A fitted model's guesses

| compound | space group | case | method | remark | result |
|---|---|---|---|---|---|
| ScTaB$_6$(101) slab | P4/mmm | - | ML-r²SCAN | - | surface energy σ 2.1 J m-2 |
| amorphous Sb34Ti30Se36 | - | - | ML-r2SCAN with HSE06's shift | a learned potential made the glass; this method failed a lab check | predicted optical gap E$_{opt}$ from Tauc extrapolation 1.3 eV |
| Mo$_2$C on top of Ge(001) | - | - | ML-r²SCAN | - | interfacial energy γ 1.6 J m-2 |
| RbLu$_4$SnO$_2$Te$_2$(0001) slab | P$\bar{3}$m1 | - | ML-r²SCAN | - | work function 1.9 eV |
| MgGeP2 | I-42d | interstitial P | ML-HSE | further charges may be stable | charge-state transition level (-/0) referenced to the VBM 1.2 eV |
| Cs4FeRuO6 | Amm2 | at 300 K | ML-r2SCAN+U | - | k$_L$ (no isotope scattering) 0.9 W/m·K |
| HfN(100) on top of Cu$_2$ZnSnS$_4$(100) | - | - | ML-r2SCAN+rVV10 with HSE06 band edges | this method failed a lab check | electron barrier height 0.7 eV |
| TiAl(110) on WO$_3$(001) | - | - | ML-r2SCAN+rVV10 | this method failed a lab check | ideal work of separation (W$_{sep}$) 2.2 J m-2 |
| melt-quenched amorphous Si$_{0.78}$Ta$_{0.11}$Ti$_{0.11}$O$_x$ | - | - | ML-r²SCAN | a learned potential made the glass | form. energy -2.9 eV per atom |
| GeS monolayer supported on Pd(100) | - | - | ML-r2SCAN+rVV10 | - | work of adhesion W$_{adh}$ for rigid separation 3.0 J m-2 |
| amorphous Zr60Y40 oxynitride with 28% N | - | - | ML-r2SCAN with HSE06's shift | a learned potential made the glass; this method failed a lab check | predicted optical gap E$_{opt}$ from Tauc extrapolation 3.5 eV |
| Mo4S3 | Imm2 | (010) surface | ML-r²SCAN | - | O adsorption energy (r2SCAN) 0.3 eV |
| CaGaSi | P$\bar{6}$m2 | neutral Si-site vacancy (V$_{\mathrm{Si}}$), under silicon-rich conditions | ML-r²SCAN | - | E$_{form}$ 1.2 eV |
| Na$_2$ZnGeO$_4$ | Pc | - | ML-G0W0 with spin-orbit coupling | - | predicted E$_{gap}$ 5.7 eV |
| Tl$_4$CaSe$_3$ | I4/mcm | - | ML-r2SCAN+rVV10 | - | bulk modulus B 34 GPa |
| SrMnO3 | Pnma | (011) surface | ML-r²SCAN | - | surface energy σ 1.1 J m-2 |